Surrogate-model predictions for known or invented materials:

When triclinic ZnGa<sub>2</sub>Se<sub>4</sub> in #2 is calculated with ML-r²SCAN+rVV10 (remark: without LO-TO splitting), the highest zone-center phonon is 268 cm⁻¹.